compound  symmetry  functional  εs
PbSeS₃  P2₁/m  ML-r2SCAN  32.4
Ti(AsO₄)F  C2/c  ML-r2SCAN  20.3
As₂O₅  C2/m  ML-r2SCAN  9.1
La(SeO₃)Cl  Pnma  ML-HSE06  10.1
Ba4Y2Al2Se5S5  I-42m  ML-r²SCAN and r²SCAN+rVV10  13.1
MgMnF5  P-1  ML-r²SCAN+U, with HSE06's ε∞  5.79
La11Y5O24  C2  ML-r2SCAN  16.0
CuP₂S₆  C2  ML-r²SCAN+rVV10 and HSE06  10.6
CsLiI₂ (cesium lithium iodide)  Cmc2₁  ML-r²SCAN and r²SCAN+rVV10  6.30
Ho2HfMgS6  Pnma  ML-r2SCAN  19.4
Ba₃SnTeSe₃S₄  Cmcm  ML-r²SCAN and r²SCAN+rVV10  16.3
Ba₂RaSrGeTe₂  R3̄  ML-r2SCAN  21.9
Pb₂Te₃ (lead telluride)  C2/c  ML-r²SCAN and r²SCAN+rVV10  83
LaAgBi4TeSe7  Pbca  ML-r²SCAN and r²SCAN+rVV10  55.0
MgZnGeO₄  P4₁22  ML-r2SCAN  9.4
RaCdSiS₄  P4̄m2  ML-r2SCAN  9.0
V₂Zn₆Cr₃Cu₁₁O₂₆  P6̄m2  ML-r²SCAN+U  12.8
Ca3CdO4  Cmce  ML-r²SCAN and r²SCAN+rVV10  13.7
Sr2LaMn6Ge2O12  C2/c  ML-PBEsol+U  17.1
K₂TiPoS₂  Cmcm  ML-r²SCAN and r²SCAN+rVV10  12.0
SnP2S7  Fddd  ML-r²SCAN and r²SCAN+rVV10  7.9
Li₆Ca₂SnS₆ (lithium calcium tin sulfide)  R3̄  ML-r²SCAN and r²SCAN+rVV10  17.3
ZnNiMnF₆ (zinc nickel manganese fluoride)  P3̄1c  ML-r²SCAN+U and HSE06  7.0
Y₂MgSnO₆ (yttrium magnesium tin oxide)  P2₁/c  ML-HSE06  17.1
SmAsO₃  Pnma  ML-PBEsol+U  14.4
Sr₂HfO₄ (strontium hafnium oxide)  P6₃cm  ML-r2SCAN  13.6
ZnSO₃  Pnma  ML-B3LYP  13.3
Bi₄SnSe₈ (bismuth tin selenide)  R3m  ML-HSEsol  32.1
AcLaGe₂O₇  P2₁  ML-r2SCAN  13.7
Li₃ZrNbTe₂O₁₂  P1  ML-r2SCAN  23.7
Ba₂Sc₂Cd₃In₂Ag₂Se₁₂  C2/c  ML-r²SCAN and r²SCAN+rVV10  17.4
CsBaAsS₄  Pnma  ML-r²SCAN and r²SCAN+rVV10  8.8